Machine-learning estimates for known or invented materials (not calculations):

| crystal | space group | theory | shear modulus μ [GPa] |
|---|---|---|---|
| CaMgMn | Imma | ML-r²SCAN | 24.9 |